# A fitted model's guesses for possibly hypothetical materials

Bi$_{2}$Ge$_{2}$O$_{7}$(110) (space group I$\bar{4}$2d)
functional: ML-r2SCAN
adsorption energy of NH3 by r2SCAN: -1.21 eV

ErCo2Si2 (space group I4/mmm), (103) surface
functional: ML-r2SCAN
adsorption energy of OH by r2SCAN: -1.64 eV

Al$_{2}$SiTe(107) (space group I$\bar{4}$2d)
functional: ML-BEEF-vdW, on RPBE's structures
adsorption energy of CO by BEEF-vdW: -0.49 eV

In$_{4}$Si(001) (space group P2$_{1}$/m)
functional: ML-r2SCAN
adsorption energy of H by r2SCAN: 0.41 eV

Ce$_{2}$PaO$_{6}$(017) (space group Immm)
functional: an ML model of the study of adsorption in HSE06 (starting from r²SCAN's structures)
adsorption energy of Cl by HSE06: -0.83 eV

K$_{2}$TiTaS$_{4}$(20$\bar{2}$3) (space group P6$_{3}$/mmc)
functional: ML-RPBE
adsorption energy of Cl by RPBE: -1.90 eV

Fe2TaAl (space group P4/mmm), (110) surface
functional: ML-RPBE
adsorption energy of CH3 by RPBE: 0.18 eV

YPt$_{5}$(0001) (space group P$\bar{6}$2m)
functional: an ML model of the study of adsorption in HSE06+D4 (starting from r²SCAN's structures)
adsorption energy of CO by HSE06+D4: -2.28 eV

Sc$_{37}$Te$_{2}$(0001) (space group P$\bar{3}$)
functional: ML-RPBE
adsorption energy of COOH by RPBE: -2.70 eV

Na$_{2}$Hf$_{8}$C$_{7}$O$_{2}$(01$\bar{1}$5) (space group R$\bar{3}$m)
functional: ML-RPBE
adsorption energy of CO by RPBE: -1.38 eV

Ti12Ir3Sb (space group Fm-3), (110) surface
functional: ML-RPBE
adsorption energy of CO by RPBE: -2.66 eV

TlC$_{3}$O$_{3}$S(100) (space group P$\bar{1}$)
functional: ML-r2SCAN
adsorption energy of CO by r2SCAN: -0.26 eV